Task: estimate the ML-r²SCAN+rVV10 result for K6InP3(1-10) surface (space group P1).
Answer: ionization energy 2.10 eV

Task: estimate the ML-r²SCAN result for Ca2CrO5(001) surface (space group C2).
Answer: ionization energy 5.42 eV

Q: What does ML-r²SCAN give for GaMo(PO4)3(001) surface (space group P21/c)?
A: The ionization energy is 8.20 eV.

Q: What does ML-r²SCAN+rVV10 give for RbScGeSe3(30-1) surface (space group P21/m)?
A: The ionization energy is 4.22 eV.

Task: estimate the ML-r²SCAN result for Ac3Al5SnO14(10-11) surface (space group P321).
Answer: ionization energy 5.79 eV

Q: What does ML-r²SCAN+rVV10 give for BaSb(11-21) surface (space group P-62m)?
A: The ionization energy is 3.04 eV.

Task: estimate the ML-r²SCAN result for the (100) surface of Li2BeSnO4 (space group I-4).
Answer: ionization energy 6.57 eV

Q: What does ML-r²SCAN+rVV10 give for In2TeS2(110) surface (space group Cmc21)?
A: The ionization energy is 6.08 eV.

Q: What does ML-r²SCAN+rVV10 give for the (100) surface of SnGeS2 (space group P21/m)?
A: The ionization energy is 4.85 eV.

Task: estimate the ML-r²SCAN+rVV10 result for the (100) surface of AsTeSe3 (space group P-1).
Answer: ionization energy 5.17 eV

Q: What does ML-r²SCAN give for Hg3BeS4(11-20) surface (space group R3m)?
A: The ionization energy is 5.84 eV.

Q: What does ML-r²SCAN give for HfS2O8(10-1) surface (space group C2/c)?
A: The ionization energy is 8.74 eV.

Task: estimate the ML-r²SCAN result for the (10-10) surface of NaSr2(SO4)2(OH) (space group P31).
Answer: ionization energy 6.32 eV

Task: estimate the ML-r²SCAN+rVV10 result for SrWN3(110) surface (space group P21/c).
Answer: ionization energy 4.14 eV

Task: estimate the ML-r²SCAN result for cubic perovskite rubidium niobate(110) surface.
Answer: ionization energy 6.41 eV

Task: estimate the ML-r²SCAN+U result for Rb2NiSe2(114) surface (space group I4/mmm).
Answer: ionization energy 3.90 eV

Q: What does ML-r²SCAN give for Sr3SnTeS3(010) surface (space group Pmn21)?
A: The ionization energy is 4.13 eV.

Q: What does ML-r²SCAN give for the (100) surface of Nb2TeO8 (space group P21/c)?
A: The ionization energy is 8.17 eV.

Q: What does ML-r²SCAN+rVV10 give for brownmillerite-type dicalcium aluminate(110) surface?
A: The ionization energy is 4.22 eV.

Task: estimate the ML-r²SCAN result for a (110)-oriented surface of CdNb2O6 (cadmium metaniobate) (space group P42/mnm).
Answer: ionization energy 7.45 eV

Q: What does ML-r²SCAN+rVV10 give for the (001) surface of C10H16 (space group P-421c)?
A: The ionization energy is 5.41 eV.

Q: What does ML-r²SCAN give for the (10-11) surface of Cs3Mo2O6F3 (space group P63/mmc)?
A: The ionization energy is 6.17 eV.

Q: What does ML-r²SCAN give for Ca7H12Cl2(0001) surface (space group P-6)?
A: The ionization energy is 5.68 eV.

Task: estimate the ML-r²SCAN result for the (001) surface of SrNd2Ga2O7 (space group I4/mmm) (remark: 4f levels left out).
Answer: ionization energy 4.74 eV

Q: What does ML-r²SCAN give for Cd3TeO2(010) surface (space group Cc)?
A: The ionization energy is 5.62 eV.

Q: What does ML-r²SCAN give for Na2Ga2O3(001) surface (space group C2/m)?
A: The ionization energy is 4.02 eV.

Q: What does ML-r²SCAN+rVV10 give for Pb8PtGa18O36(001) surface (space group C2/m)?
A: The ionization energy is 4.87 eV.

Q: What does ML-r²SCAN give for Hf2GeO6(131) surface (space group Fddd)?
A: The ionization energy is 7.28 eV.

Task: estimate the ML-r²SCAN result for a (0001)-oriented surface of YOF (yttrium oxyfluoride) (space group R-3m).
Answer: ionization energy 6.75 eV

Q: What does ML-r²SCAN give for Y2Mg2O5(201) surface (space group Pnnm)?
A: The ionization energy is 5.26 eV.

Q: What does ML-r²SCAN give for Cu2GeO3(100) surface (space group C2/c)?
A: The ionization energy is 4.96 eV.

Task: estimate the ML-r²SCAN result for NaLaCoSnPb2S6(210) surface (space group P1).
Answer: ionization energy 4.77 eV